# Estimates from a network trained on simulations for known or invented materials (not simulated directly)

When NbAu<sub>2</sub> deposited on AlSb(001) is calculated with ML-r2SCAN, the interfacial energy σ is 0.79 J/m2.

When ScIr on AlGaN2(0001) is calculated with ML-r2SCAN, the interfacial energy σ is 1.21 J/m2.

When Y<sub>3</sub>Ge<sub>5</sub> deposited on CdTe(001) is calculated with ML-r2SCAN, the interfacial energy σ is -0.27 J/m2.

We ran ML-r2SCAN on CuAl<sub>2</sub> deposited on ZnO(10-10) and found that its interfacial energy σ is -2.89 J/m2.

We ran ML-r2SCAN on Co on AlP(001) and found that its interfacial energy σ is 1.73 J/m2.

When TiGa<sub>3</sub> deposited on SiGe(001) is calculated with ML-r2SCAN, the interfacial energy σ is 1.08 J/m2.

We ran ML-r2SCAN on NiP deposited on InGaAs<sub>2</sub>(001) and found that its interfacial energy σ is 1.13 J/m2.

When ZrGa2 on β-Ga2O3(010) is calculated with ML-r2SCAN, the interfacial energy σ is 0.49 J/m2.

We ran ML-r2SCAN on RuGa deposited on Si(001), with interfacial Mg and found that its interfacial energy σ is -0.10 J/m2.

We ran ML-r2SCAN on Zr3Si2 on 4H-SiC(000-1) and found that its interfacial energy σ is 1.80 J/m2.

We ran ML-r2SCAN on HfSn deposited on InGaAs<sub>2</sub>(110) and found that its interfacial energy σ is 0.19 J/m2.

We ran ML-r2SCAN on Ta<sub>3</sub>Sn deposited on ZnO(10-10) and found that its interfacial energy σ is -0.18 J/m2.

When PtAl<sub>2</sub> deposited on c-BN(001) is calculated with ML-r2SCAN, the interfacial energy σ is 3.18 J/m2.

When Pt3Ga on AlP(001) is calculated with ML-r2SCAN, the interfacial energy σ is 0.05 J/m2.

When TiCu deposited on AlGaN<sub>2</sub>(000-1) is calculated with ML-r2SCAN, the interfacial energy σ is -0.62 J/m2.

When VCoSi deposited on CdTe(001) is calculated with ML-r2SCAN, the interfacial energy σ is 1.77 J/m2.

We ran ML-r2SCAN on ScB<sub>2</sub> deposited on O-terminated diamond(110) and found that its interfacial energy σ is -3.72 J/m2.

When TiGa3 on CdSe(000-1) is calculated with ML-r2SCAN, the interfacial energy σ is 0.69 J/m2.

When TiPdGe on β-Ga2O3(001) is calculated with ML-r2SCAN, the interfacial energy σ is -0.64 J/m2.

When MgPd deposited on 6H-SiC(0001) is calculated with ML-r2SCAN, the interfacial energy σ is 1.78 J/m2.

When Ti<sub>2</sub>AlC deposited on Ge(110) is calculated with ML-r2SCAN, the interfacial energy σ is -0.22 J/m2.

We ran ML-r2SCAN on Nb<sub>3</sub>In deposited on GaN(000-1) and found that its interfacial energy σ is 0.27 J/m2.

When AuGa deposited on InAs(110) is calculated with ML-r2SCAN, the interfacial energy σ is 0.54 J/m2.

We ran ML-r2SCAN on Sb deposited on c-BN(110) and found that its interfacial energy σ is 3.42 J/m2.

When Fe3Ge on AlGaN2(0001) is calculated with ML-r2SCAN, the interfacial energy σ is 2.49 J/m2.

When Ni<sub>2</sub>In<sub>3</sub> deposited on AlGaN<sub>2</sub>(0001) is calculated with ML-r2SCAN, the interfacial energy σ is 1.66 J/m2.

We ran ML-r2SCAN on WIr<sub>3</sub> deposited on ZnO(000-1) and found that its interfacial energy σ is 2.36 J/m2.

We ran ML-r2SCAN on Sr deposited on BAs(110) and found that its interfacial energy σ is -1.82 J/m2.

When PdZn deposited on AlN(000-1) is calculated with ML-r2SCAN, the interfacial energy σ is 2.12 J/m2.

When Cu deposited on α-Ga<sub>2</sub>O<sub>3</sub>(11-20) is calculated with ML-r2SCAN, the interfacial energy σ is 1.86 J/m2.

We ran ML-r2SCAN on V deposited on InAs(001) and found that its interfacial energy σ is 0.06 J/m2.

When V2AlC on ZnTe(110) is calculated with ML-r2SCAN, the interfacial energy σ is 0.96 J/m2.